Estimated by a model fitted to DFT

wurtzite GaN (P63mc), Si_Ga substitution next to yttrium on the gallium site by ML-predicted HSE06 => binding energy of the neutral pair 0.14 eV
m-HfO2, In_Hf-Mn_Hf pair by ML-predicted HSE06 => binding energy for In_Hf(-1) + Mn_Hf(-2) → In_Hf–Mn_Hf(-3) -0.36 eV
diamond cubic Si (Fd-3m), B on Si's site next to S on Si's site by estimated HSE06 => fixed-charge binding energy (q = +1) 0.8 eV
diamond-cubic Ge, nearest-neighbor pair of a Cd_Ge substitution and an Al_Ge substitution by ML-HSE06 => binding energy (positive if they attract) (between neutral defects) 0 eV
m-ZrO2, interstitial copper next to a zirconium atom at an interstitial site by ML-estimated HSE06 => reaction energy gain for Cu_i(-1) + Zr_i(0) → Cu_i–Zr_i(-1) 1.07 eV
cubic BAs (F-43m), As on the B sublattice in the first coordination shell of Mn at an interstitial site by ML-HSE06 => stabilization energy of the pair in As_B(0) + Mn_i(0) → As_B–Mn_i(0) 0.68 eV
4H-SiC, complex of an extra, interstitial Cl atom and interstitial O by ML-predicted HSE06 => binding energy for Cl_i(+1) + O_i(0) → Cl_i–O_i(+1) 1.21 eV
zircon-type HfSiO4, As_O substitutional defect immediately neighbouring one C atom in place of a host Si atom by ML-estimated HSE06 => stabilization energy of the pair in As_O(+3) + C_Si(0) → As_O–C_Si(+3) 3.73 eV
α-quartz SiO2, oxygen interstitial beside a cadmium atom occupying a silicon site by surrogate HSE06 => charge-neutral pair binding energy 2.15 eV
α-Al2O3, interstitial iron beside substitutional zinc on the aluminum sublattice by ML-predicted HSE06 => fixed-charge binding energy (q = +1) 1.29 eV
zinc-blende InP (F-43m), B on In's site next to B on In's site by estimated HSE06 => charge-conserving binding energy for B_In(0) + B_In(0) → B_In–B_In(0) -0.24 eV
zinc-blende GaAs, arsenic at a gallium site next to an arsenic vacancy by surrogate HSE06 => binding energy for all-neutral constituents 1.72 eV